Estimated by a model fitted to DFT

{"compound": "o-hafnium oxide", "space_group": "No. 29", "system": "V_Hf–W_Hf center", "method": "estimated HSE06", "remark": "shallow levels aren't counted", "charge-state transition level (5-/4-) under the CBM [eV]": 0.65}
{"compound": "diamond-cubic germanium", "space_group": "No. 227", "system": "Zn_Ge–Ga_Ge center", "method": "ML-estimated HSE06", "binding energy E_b (> 0 is attractive) for Ga_Ge^- + Zn_Ge^2- + h⁺ → (Ga_Ge–Zn_Ge)^2- [eV]": -0.38}
{"compound": "cuprite cuprous oxide", "system": "H_i–Be_i center", "method": "ML-HSE06", "binding energy E_b (> 0 is attractive) for Be_i^0 + H_i^0 → (Be_i–H_i)^0 [eV]": 0.99}
{"compound": "4H-SiC", "space_group": "P63mc", "system": "Mg on Si's site next to interstitial Na", "method": "ML-HSE06", "binding energy E_b (> 0 is attractive) for E_F at midgap [eV]": 1.38}
{"compound": "α-SnO", "space_group": "P4/nmm", "system": "K on Sn's site next to Ti on Sn's site", "method": "ML-predicted HSE06", "binding energy E_b (> 0 is attractive) for neutral pair from neutral constituents [eV]": 0.17}
{"compound": "carbon (C)", "space_group": "No. 227", "system": "C_i–O_C center", "method": "surrogate HSE06", "remark": "shallow levels aren't counted", "charge-state transition level (2-/-) under the CBM [eV]": 0.17}
{"compound": "rutile tin dioxide", "space_group": "No. 136", "system": "Zr_Sn–Ga_Sn center", "method": "ML-predicted HSE06", "remark": "shallow levels aren't counted", "charge-state transition level (-/0) referenced to the VBM [eV]": 0.86}
{"compound": "In2O3", "space_group": "Ia-3", "system": "Si migration by the interstitial mechanism, bixbyite, charge +2", "method": "surrogate r2SCAN", "migration barrier [eV]": 1.57}
{"compound": "rhombohedral lanthanum aluminate", "system": "W_La–Sb_La center", "method": "estimated HSE06", "remark": "shallow levels aren't counted", "charge-state transition level (2-/-) referenced to the VBM [eV]": 4.53}
{"compound": "hexagonal La2O3", "space_group": "P-3m1", "system": "Be on La's site next to Nb on La's site", "method": "ML-estimated HSE06", "binding energy E_b (> 0 is attractive) for neutral pair from neutral constituents [eV]": 3.31}
{"compound": "zinc blende ZnSe", "space_group": "No. 216", "system": "Pt hopping between interstitial positions, q=0", "method": "surrogate r2SCAN", "migration barrier [eV]": 0.67}
{"compound": "zinc blende gallium arsenide", "space_group": "No. 216", "system": "F_i–Lu_Ga center", "method": "surrogate HSE06", "binding energy E_b (> 0 is attractive) for neutral pair from neutral constituents [eV]": 0.45}
{"compound": "rutile (titanium dioxide)", "system": "Ba_Ti–Al_Ti center", "method": "ML-predicted HSE06", "binding energy E_b (> 0 is attractive) for Fermi level at the host's own trapped hole's level [eV]": 0.61}
{"compound": "ordered Hf0.5Zr0.5O2", "space_group": "No. 7", "system": "In_Zr–C_O center, long-range-ordered alloy", "method": "ML-HSE06", "remark": "shallow levels aren't counted", "charge-state transition level (3+/5+) referenced to the VBM [eV]": 2.57}
{"compound": "beta-gallium oxide", "space_group": "No. 12", "system": "K_Ga–Be_Ga center", "method": "ML-predicted HSE06", "binding energy E_b (> 0 is attractive) for Be_Ga^0 + K_Ga^+ → (Be_Ga–K_Ga)^+ [eV]": 1.68}
{"compound": "corundum alumina", "space_group": "No. 167", "system": "Al-vacancy-assisted migration of Al-site Zn, q=-3", "method": "surrogate r2SCAN", "migration barrier [eV]": 2.44}
{"compound": "wurtzite aluminum nitride", "system": "O_i–Sn_Al center", "method": "ML-HSE06", "binding energy E_b (> 0 is attractive) for neutral pair from neutral constituents [eV]": 1.86}
{"compound": "ZrSiO4", "space_group": "I41/amd", "system": "La on Zr's site next to interstitial Na", "method": "surrogate HSE06", "binding energy E_b (> 0 is attractive) for La_Zr^- + Na_i^- → (La_Zr–Na_i)^2- [eV]": 0.01}
{"compound": "bixbyite scandium oxide", "system": "In_Sc–Be_Sc center", "method": "ML-predicted HSE06", "remark": "shallow levels aren't counted", "charge-state transition level (3-/-) referenced to the VBM [eV]": 5.47}
{"compound": "β-silicon nitride", "space_group": "No. 176", "system": "Se hopping between interstitial positions, q=0", "method": "ML-estimated HSE06", "migration barrier [eV]": 0.34}
{"compound": "low quartz (silica)", "system": "Nb_Si–Hf_Si center", "method": "ML-predicted HSE06", "binding energy E_b (> 0 is attractive) for Hf_Si^0 + Nb_Si^0 → (Hf_Si–Nb_Si)^0 [eV]": 0.23}
{"compound": "zinc blende ZnTe", "system": "Sn_Zn–Si_Te center", "method": "ML-estimated HSE06", "binding energy E_b (> 0 is attractive) for neutral pair from neutral constituents [eV]": 2.47}
{"compound": "alpha-gallium nitride", "system": "Na_Ga–Li_Ga center", "method": "ML-HSE06", "binding energy E_b (> 0 is attractive) for Li_Ga^0 + Na_Ga^0 → (Li_Ga–Na_Ga)^0 [eV]": 1.82}
{"compound": "tetragonal strontium titanate", "space_group": "No. 140", "system": "P_Ti–Ag_Sr center", "method": "estimated HSE06", "binding energy E_b (> 0 is attractive) for Ag_Sr^+ + P_Ti^+ → (Ag_Sr–P_Ti)^2+ [eV]": 0.22}